LaNb3O9 in C2/m | ML-r2SCAN+U | electron density of states mass 1.19 m_e
monoclinic Ca2(SeO4)(OH)2 in C2/c | ML-r2SCAN | electron density of states mass 0.56 m_e
triclinic C26H38N4CoO4 in P-1 | ML-r2SCAN+rVV10 | electron density of states mass 10.0 m_e
rhombohedral CaMnTe2 in R-3m | ML-r2SCAN | electron density of states mass 1.29 m_e
RbNaNpO4 in I4mm | ML-r2SCAN | electron density of states mass 6.9 m_e
tetragonal Cs2PbGe in I4_1cd | ML-r2SCAN | electron density of states mass 1.18 m_e
tetragonal magnesium gallium sulfide (MgGa2S4) in P-42m | ML-r2SCAN+rVV10 | electron density of states mass 0.265 m_e
orthorhombic AcAuOSe in Cmme | ML-r2SCAN | electron density of states mass 0.66 m_e
orthorhombic C18H10N2S2 in Pmn2_1 | ML-r2SCAN+rVV10 | electron density of states mass 5.2 m_e
Rb3BiMoSO9 in Pmm2 | ML-r2SCAN | electron density of states mass 5.0 m_e
tetragonal NaMg4Sb3 in P4/mmm | ML-r2SCAN+rVV10 | electron density of states mass 0.54 m_e
MgScCrSe4 in Imma | ML-r2SCAN | electron density of states mass 1.26 m_e